Values estimated by a neural network (not simulated directly):

We ran ML-r2SCAN+rVV10 on a TiPt2Ge(010) slab (Imm2, no. 44) and found that its WF is 4.78 eV.
When amorphous Ge-S-Sb (34 at.% S and 13 at.% Sb, balance Ge) is calculated with ML-r2SCAN+D3 (remark: a learned potential made the glass), the ΔE_f is -0.07 eV atom⁻¹.
We ran an ML model of a learned potential on amorphous Y18.7Si17.5Ti1.9O52N9.9 and found that its mass density ρ_m is 4.01 g/cc.
We ran ML-HSE06 on Al on Ge's site in MgGa2GeN4 (I-42m) (remark: further charges may be stable) and found that its (-1/0) level relative to the valence band maximum is 0.50 eV.
We ran ML-HSE06 on V_Ag in ZnCuAgGeSe4 (I-4, no. 82) (remark: further charges may be stable) and found that its (-1/0) level relative to the valence band maximum is 0.05 eV.
We ran ML-r2SCAN+rVV10 on a CeBa2S4(201) slab (Pbam, no. 55) and found that its surface energy γ is 0.63 J/m^2.
When a SrN6(113) [Fddd]/arsenic trisulfide (010) [P21/c] stack is calculated with ML-r2SCAN+rVV10 with HSE06 band edges, the band offset VBM(film) − VBM(substrate) is -0.55 eV.
When ZrTb3S6 (Pnnm, no. 58) is calculated with ML-r2SCAN, the formation enthalpy is -2.28 eV atom⁻¹.
When Al4Ir8TiCe3 (Pm-3m, no. 221) is calculated with ML-r2SCAN, quasi-harmonic to first order, the mean linear thermal expansion coefficient at room temperature from r2SCAN is 8.7 ppm/K.
When LaKO2 (R-3m, no. 166) is calculated with ML-r2SCAN, the ion-clamped dielectric constant is 3.47.
When Sc3AgS (Cmcm) is calculated with ML-r2SCAN, the bulk resistivity at room temperature is 79 μΩ cm.
We ran ML-r2SCAN+rVV10 with HSE06 band edges on V(110) on BeAl2O4(101) (olivine structure) and found that its Schottky barrier to the conduction band is 3.84 eV.